Properties predicted by machine learning for known or invented materials (not first-principles results).

With ML-r²SCAN+rVV10, we obtain for LiNdSe2 (R-3m, No. 166) (300 K) a phonon thermal conductivity of the isotopically pure crystal of 1.94 W/(m K).
With ML-r²SCAN+rVV10, we obtain for ordered Li2Hg0.5Cd0.5SnS4 (P-4, No. 81) (temperature: 300) a mean κ_lat at 300 K with no phonon–isotope scattering (r2SCAN phonon BTE) of 2.20 W/(m K).
Calculations on CrO2 (chromium(IV) oxide) (C2/m, No. 12) (300 K) with ML-r2SCAN yield a phonon thermal conductivity of the isotopically pure crystal of 35 W/(m K).
With ML-r2SCAN, we obtain for RbInSiO4 (R-3, No. 148) (300 K) a phonon thermal conductivity of the isotopically pure crystal of 1.61 W/(m K).
With ML-r2SCAN, we obtain for Sr3V2O3S4 (P63, No. 173) (300 K) a phonon thermal conductivity of the isotopically pure crystal of 1.25 W/(m K).
Calculations on C9H14N2O2 (P21, No. 4) (300 K) with ML-r2SCAN yield a phonon thermal conductivity of the isotopically pure crystal of 1.49 W/(m K).
With ML-r2SCAN, we obtain for NaBa4F10 (C2/m, No. 12) (300 K) a phonon thermal conductivity of the isotopically pure crystal of 1.93 W/(m K).
Calculations on Ti2MnNbS8 (Pbcm, No. 57) with ML-r2SCAN yield a mean κ_lat at 300 K with no phonon–isotope scattering (r2SCAN phonon BTE) of 5.9 W/(m K).
Calculations on ordered Hg0.5Mg0.5I2 (C2/m, No. 12) with ML-r²SCAN+rVV10 yield a mean κ_lat at 300 K with no phonon–isotope scattering (r2SCAN phonon BTE) of 0.62 W/(m K).
With ML-r2SCAN, we obtain for Al4Ti3O12 (C2/m, No. 12) (temperature: 300) a mean κ_lat at 300 K with no phonon–isotope scattering (r2SCAN phonon BTE) of 9.3 W/(m K).
Calculations on RbSb2S4(PS4) (C2/c, No. 15) with ML-r2SCAN yield a mean κ_lat at 300 K with no phonon–isotope scattering (r2SCAN phonon BTE) of 0.50 W/(m K).
With ML-r²SCAN+rVV10, we obtain for CsRbPt3S4 (P-62m, No. 189) a mean κ_lat at 300 K with no phonon–isotope scattering (r2SCAN phonon BTE) of 2.32 W/(m K).
Calculations on ordered Cs1.5K1.5WF8 (P21, No. 4) (300 K) with ML-r²SCAN+U yield a phonon thermal conductivity of the isotopically pure crystal of 0.46 W/(m K).
Calculations on Ti2ZnNiAg4Te4O4 (P1, No. 1) with ML-r²SCAN+rVV10 yield a mean κ_lat at 300 K with no phonon–isotope scattering (r2SCAN phonon BTE) of 0.89 W/(m K).
Calculations on RbFeV2O7 (P2/c, No. 13) (300 K) with ML-r²SCAN+U yield a phonon thermal conductivity of the isotopically pure crystal of 1.71 W/(m K).
With ML-r²SCAN+rVV10, we obtain for Li2CdSnTe4 (I-4, No. 82) (temperature: 300) a mean κ_lat at 300 K with no phonon–isotope scattering (r2SCAN phonon BTE) of 2.86 W/(m K).
Calculations on Ba5Te2P12Pd6 (P-1, No. 2) with ML-r2SCAN yield a mean κ_lat at 300 K with no phonon–isotope scattering (r2SCAN phonon BTE) of 1.41 W/(m K).
With ML-r2SCAN, we obtain for Rb2BaTa2O7 (I4/mmm) (at 300 K) a phonon thermal conductivity of the isotopically pure crystal of 5.2 W/(m K).
With ML-r²SCAN+rVV10, we obtain for ordered BiSI0.5Cl0.5 (R-3, No. 148) (300 K) a phonon thermal conductivity of the isotopically pure crystal of 1.14 W/(m K).
With ML-r²SCAN+rVV10, we obtain for Rb4LaGd3TeSe3S4 (P-1, No. 2) (temperature: 300) a mean κ_lat at 300 K with no phonon–isotope scattering (r2SCAN phonon BTE) of 1.75 W/(m K).
Calculations on NaYHfO4 (Pmc21, No. 26) with ML-r2SCAN yield a mean κ_lat at 300 K with no phonon–isotope scattering (r2SCAN phonon BTE) of 4.5 W/(m K).
Calculations on Mg3B2N4 (Pnnm) (at 300 K) with ML-r2SCAN yield a phonon thermal conductivity of the isotopically pure crystal of 10.1 W/(m K).
Calculations on ordered TaIrSn0.5Ge0.5 (Pm, No. 6) (temperature: 300) with ML-r²SCAN+rVV10 yield a mean κ_lat at 300 K with no phonon–isotope scattering (r2SCAN phonon BTE) of 20.7 W/(m K).
With ML-r2SCAN, we obtain for RaIn4S7 (Pc, No. 7) (temperature: 300) a mean κ_lat at 300 K with no phonon–isotope scattering (r2SCAN phonon BTE) of 0.42 W/(m K).
Calculations on Ga2SbAs (I-42d) (at 300 K) with ML-r²SCAN+rVV10 yield a phonon thermal conductivity of the isotopically pure crystal of 23.0 W/(m K).
With ML-r2SCAN, we obtain for BaPbHf2(BO3)4 (R-3, No. 148) (temperature: 300) a mean κ_lat at 300 K with no phonon–isotope scattering (r2SCAN phonon BTE) of 1.65 W/(m K).
Calculations on BaCe(PO4)2 (barium cerium(IV) phosphate) (C2/c, No. 15) (temperature: 300) with ML-r2SCAN yield a mean κ_lat at 300 K with no phonon–isotope scattering (r2SCAN phonon BTE) of 1.58 W/(m K).
With ML-r2SCAN, we obtain for LaCuMgS3 (Immm) (at 300 K) a phonon thermal conductivity of the isotopically pure crystal of 1.93 W/(m K).
With ML-r2SCAN, we obtain for ordered Ti0.125Hf0.875O2 (Cmmm, No. 65) (temperature: 300) a mean κ_lat at 300 K with no phonon–isotope scattering (r2SCAN phonon BTE) of 9.4 W/(m K).
Calculations on Rb7Ba8Sb7As (P-1, No. 2) (300 K) with ML-r2SCAN yield a phonon thermal conductivity of the isotopically pure crystal of 0.42 W/(m K).
With ML-r²SCAN+rVV10, we obtain for Cu2MgSnTe4 (I-42m, No. 121) a mean κ_lat at 300 K with no phonon–isotope scattering (r2SCAN phonon BTE) of 6.2 W/(m K).
Calculations on Ga6P2Au2Se9S6 (P-1, No. 2) with ML-r2SCAN yield a mean κ_lat at 300 K with no phonon–isotope scattering (r2SCAN phonon BTE) of 0.63 W/(m K).